Rough figures, taken from calculations and perturbed at random.

For a system consisting of a Ge–Ge defect pair (Ge_{Si}–Ge_{Si}) in β-silicon nitride (No. 176) (remark: Ge_Si–Ge_Si(-4) has rearranged away from the named sites; Ge_Si–Ge_Si(-4) may not be converged; some electrons of Ge_Si–Ge_Si(-4) may be the host's own), the approximate DFT (r2SCAN) transition level above valence band (-2/-4) is 4.85 eV.
Approximate hybrid DFT (HSE06) transition level above valence band (+2/+1) for La on Zr's site next to Ta on Zr's site in monoclinic ZrO2 (P21/c) (remark: the host may rearrange around La_Zr–Ta_Zr(+2)): about 0.55 eV.
[approximate DFT (r2SCAN)] The transition level above valence band (+1/0) for a Ga–N defect pair (Ga_{Al}–N_{i}) in wurtzite aluminum nitride is about 1.64 eV.
The approximate hybrid DFT (HSE06) transition level above valence band (0/-2) for B on Si's site next to O on N's site in beta-Si3N4 (P63/m) is about 5.03 eV.
Within approximate DFT (r2SCAN), the transition level above valence band (+2/0) for a F–H defect pair (F_{O}–H_{i}) in alpha-tin monoxide (No. 129) comes to 0.10 eV.
The transition level above valence band (+2/0) obtained with approximate DFT (r2SCAN) for P on Si's site next to P on Si's site in ZrSiO4 (I41/amd) is about 4.56 eV.
The value we adopt for the approximate DFT (r2SCAN) transition level above valence band (0/-1) of a S–Ti defect pair (S_{N}–Ti_{Al}) in wurtzite aluminum nitride (No. 186) (remark: at or just beyond a band edge in HSE06) is about 5.28 eV.
The value we adopt for the approximate DFT (r2SCAN) transition level above valence band (+2/+1) of Zr on In's site next to a vacancy of O in bixbyite In2O3 (Ia-3) is about 1.61 eV.
We report the approximate hybrid DFT (HSE06) transition level above valence band (-1/-2) for an Y–Y defect pair (Y_{Zr}–Y_{Zr}) in zircon (ZrSiO4) as 0.98 eV.
If you need the transition level above valence band (+5/+3) for a S–Zr defect pair (S_{O}–Zr_{Ga}) in β-gallium(III) oxide (No. 12) (remark: S_O–Zr_Ga(+5) may not be converged; the host may rearrange around S_O–Zr_Ga(+5)), approximate PBE0 gives about 1.63 eV.
For the transition level above valence band (0/-2) for an Al–H defect pair (Al_{Hf}–H_{i}) in polar orthorhombic hafnia (No. 29), the approximate hybrid DFT (HSE06) value is about 4.6 eV.
Approximate DFT (r2SCAN) puts the transition level above valence band (-1/-2) for Cd on Ga's site next to Cd on Ga's site in wurtzite GaN (P63mc) at 0.84 eV.
For a Nb–H defect pair (Nb_{Hf}–H_{i}) in m-hafnia, approximate PBE0 gives the transition level above valence band (-1/-2) as 5.41 eV.
With the approximate PBE0 functional, the transition level above valence band (0/-1) for an Al–Ga defect pair (Al_{Ge}–Ga_{Ge}) in rutile germania (No. 136) works out to about 0.51 eV.
[approximate hybrid DFT (HSE06)] The transition level above valence band (0/-1) for Si-site B (B_{Si}) in beta-silicon nitride (No. 176) is 1.08 eV.
If approximate hybrid DFT (HSE06) is used for Cl on O's site next to La on Al's site in alpha-Al2O3 (R-3c), the resulting transition level above valence band (+2/+1) is about 0.74 eV.
